Values estimated by a neural network for real and hypothetical materials:

When Al0.125Ga0.875Sb/In0.1875Al0.75Ga0.0625As on GaSb(110) is calculated with ML-HSE06 + SOC (remark: this method failed a lab check), the band offset CBM(In$_{0.1875}$Al$_{0.75}$Ga$_{0.0625}$As) − CBM(Al$_{0.125}$Ga$_{0.875}$Sb) is -0.38 eV. When In0.375Ga0.625P/Al0.75Ga0.25As0.6875P0.3125 on GaAs(001) is calculated with ML-HSE06 + SOC (remark: this method failed a lab check), the band offset CBM(Al$_{0.75}$Ga$_{0.25}$As$_{0.6875}$P$_{0.3125}$) − CBM(In$_{0.375}$Ga$_{0.625}$P) is -0.12 eV. We ran ML-HSE06 + SOC on the interface of Ge$_{0.96875}$Sn$_{0.03125}$ with GaAs, strained to Si$_{0.75}$Ge$_{0.25}$ (001) (remark: this method failed a lab check) and found that its band offset CBM(GaAs) − CBM(Ge$_{0.96875}$Sn$_{0.03125}$) is 0.02 eV. We ran ML-HSE06 + SOC on the interface of In$_{0.4375}$Ga$_{0.5625}$As with In$_{0.875}$Al$_{0.125}$As$_{0.1875}$P$_{0.8125}$, strained to GaAs (001) (remark: this method failed a lab check) and found that its band offset CBM(In$_{0.875}$Al$_{0.125}$As$_{0.1875}$P$_{0.8125}$) − CBM(In$_{0.4375}$Ga$_{0.5625}$As) is 0.28 eV. When the interface of Zn$_{0.4375}$Mg$_{0.5625}$S$_{0.0625}$Se$_{0.9375}$ with In$_{0.5}$Al$_{0.5}$As, strained to GaAs (110) is calculated with ML-HSE06 + SOC (remark: this method failed a lab check), the band offset CBM(In$_{0.5}$Al$_{0.5}$As) − CBM(Zn$_{0.4375}$Mg$_{0.5625}$S$_{0.0625}$Se$_{0.9375}$) is -0.19 eV. When the interface of In$_{0.9375}$Ga$_{0.0625}$As with Hg$_{0.125}$Mg$_{0.875}$S$_{0.3125}$Se$_{0.6875}$, strained to InP (001) is calculated with ML-HSE06 + SOC (remark: this method failed a lab check), the band offset CBM(Hg$_{0.125}$Mg$_{0.875}$S$_{0.3125}$Se$_{0.6875}$) − CBM(In$_{0.9375}$Ga$_{0.0625}$As) is 0.82 eV. When the interface of In$_{0.3125}$Al$_{0.6875}$As$_{0.1875}$P$_{0.8125}$ with In$_{0.3125}$Al$_{0.6875}$P, strained to GaAs (110) is calculated with ML-HSE06 + SOC (remark: this method failed a lab check), the band offset CBM(In$_{0.3125}$Al$_{0.6875}$P) − CBM(In$_{0.3125}$Al$_{0.6875}$As$_{0.1875}$P$_{0.8125}$) is -0.02 eV. We ran ML-HSE06 + SOC on In0.4375Ga0.5625As0.8125P0.1875/Zn0.25Mg0.75S on GaAs(001) (remark: this method failed a lab check) and found that its band offset CBM(Zn$_{0.25}$Mg$_{0.75}$S) − CBM(In$_{0.4375}$Ga$_{0.5625}$As$_{0.8125}$P$_{0.1875}$) is 0.71 eV. We ran ML-HSE06 + SOC on AlAs0.8125P0.1875/Si0.875Ge0.125 on Si0.875Sn0.125(001) (remark: this method failed a lab check) and found that its band offset CBM(Si$_{0.875}$Ge$_{0.125}$) − CBM(AlAs$_{0.8125}$P$_{0.1875}$) is -0.43 eV. We ran ML-HSE06 + SOC on the interface of In$_{0.5}$Al$_{0.5}$As with In$_{0.125}$Al$_{0.3125}$Ga$_{0.5625}$As$_{0.875}$Sb$_{0.125}$, strained to GaAs (001) (remark: this method failed a lab check) and found that its band offset CBM(In$_{0.125}$Al$_{0.3125}$Ga$_{0.5625}$As$_{0.875}$Sb$_{0.125}$) − CBM(In$_{0.5}$Al$_{0.5}$As) is 0.06 eV. When In0.625Ga0.375As0.6875P0.3125/In0.875Ga0.125P on Si0.875Ge0.125(001) is calculated with ML-HSE06 + SOC (remark: this method failed a lab check), the band offset CBM(In$_{0.875}$Ga$_{0.125}$P) − CBM(In$_{0.625}$Ga$_{0.375}$As$_{0.6875}$P$_{0.3125}$) is 0.14 eV. We ran ML-HSE06 + SOC on the interface of In$_{0.25}$Al$_{0.5625}$Ga$_{0.1875}$As$_{0.3125}$Sb$_{0.6875}$ with HgS, strained to GaSb (001) (remark: this method failed a lab check) and found that its band offset CBM(HgS) − CBM(In$_{0.25}$Al$_{0.5625}$Ga$_{0.1875}$As$_{0.3125}$Sb$_{0.6875}$) is -1.38 eV.